formula	symmetry	functional	result
monolayer TiS3 on Pb(110)	-	ML-r²SCAN+rVV10	rigid work of separation 0.50 J m-2
orthorhombic K₂Ti₂O₅ (potassium dititanate)	#60	ML-hybrid DFT (HSE06)	formation energy -2.77 eV/atom